Output of a DFT surrogate

When Fddd Sc2S3(001) on Amm2 KNbO3(010) is calculated with ML-r2SCAN+rVV10 with HSE06 band edges, the ΔE$_{v}$ (Sc$_{2}$S$_{3}$ relative to KNbO$_{3}$) is 2.12 eV.